# Values estimated by a neural network for possibly hypothetical materials (not first-principles results)

Task: estimate the ML-r²SCAN result for Ba3SrCa4Hf8O24 in Ama2 (remark: without LO-TO splitting).
Answer: highest-frequency Γ mode without LO–TO splitting 804 cm-1

Task: estimate the ML-HSE result for triclinic TaScSr2Si2O10 in P-1 (remark: without LO-TO splitting).
Answer: highest-frequency Γ mode without LO–TO splitting 1018 cm-1

Q: What does ML-r2SCAN+U give for orthorhombic FeScO3 in Pnma (remark: without LO-TO splitting)?
A: The highest-frequency Γ mode without LO–TO splitting is 678 cm-1.

Q: What does ML-r²SCAN give for tetragonal SnSrP2 in I-42d (remark: without LO-TO splitting)?
A: The highest-frequency Γ mode without LO–TO splitting is 344 cm-1.

Task: estimate the ML-r²SCAN result for tetragonal TaHgO3 in P-4n2 (remark: without LO-TO splitting).
Answer: highest-frequency Γ mode without LO–TO splitting 920 cm-1

Q: What does ML-r²SCAN give for cubic InCo2Ce in Fm-3m (remark: without LO-TO splitting)?
A: The highest-frequency Γ mode without LO–TO splitting is 185 cm-1.

Q: What does ML-r²SCAN give for tetragonal NbCuO4 in I41md (remark: without LO-TO splitting)?
A: The highest-frequency Γ mode without LO–TO splitting is 805 cm-1.

Q: What does ML-r²SCAN give for monoclinic Ti4Na2O9 in C2/m (remark: without LO-TO splitting)?
A: The highest-frequency Γ mode without LO–TO splitting is 946 cm-1.

Q: What does ML-r²SCAN give for trigonal ZnMgBaF6 in P-31c (remark: without LO-TO splitting)?
A: The highest-frequency Γ mode without LO–TO splitting is 501 cm-1.

Task: estimate the ML-r2SCAN+rVV10 result for CsMnAs in P4/nmm (remark: without LO-TO splitting).
Answer: highest-frequency Γ mode without LO–TO splitting 218 cm-1

Q: What does ML-r²SCAN give for triclinic SnHf15O32 in P1 (remark: without LO-TO splitting)?
A: The highest-frequency Γ mode without LO–TO splitting is 771 cm-1.

Q: What does ML-r²SCAN give for CePrF6 in P321 (remark: without LO-TO splitting)?
A: The highest-frequency Γ mode without LO–TO splitting is 451 cm-1.